## P6/mmm LaGa2(0001) on P6/mmm LaCu2(10-11)
ML-r2SCAN+rVV10 results
remark: this method failed a lab check
interfacial work of separation: 2.55 J m-2

## hexagonal TaB₂(0001)/orthorhombic AlGaN₂(010) [wurtzite (10-10)] stack
ML-r2SCAN+rVV10 results
remark: this method failed a lab check
interfacial work of separation: 3.48 J m-2

## cubic YPt₃(111)/tetragonal TaP(001) stack
ML-r2SCAN+rVV10 results
remark: this method failed a lab check
interfacial work of separation: 4.66 J m-2

## Pnma GeSe(100) on P41212 TeO2(101)
ML-r2SCAN+rVV10 results
remark: this method failed a lab check
interfacial work of separation: 0.36 J m-2

## P6/mmm YCo5(10-10) on C2/m Ni3Sn4(100)
ML-r2SCAN+rVV10 results
remark: this method failed a lab check
interfacial work of separation: 3.46 J m-2

## P-3m1 CaZn2As2(0001) on P6322 CaTa4O11(11-20)
ML-r2SCAN+rVV10 results
remark: this method failed a lab check
interfacial work of separation: 0.85 J m-2

## Fm-3m CaO(100) on Fm-3m CaS(100)
ML-r2SCAN+rVV10 results
remark: this method failed a lab check
interfacial work of separation: 0.53 J m-2

## grossite CaAl₄O₇(111̄)/tetragonal SnO₂(110) stack, fit 2
ML-r2SCAN+rVV10 results
remark: this method failed a lab check
interfacial work of separation: 1.78 J m-2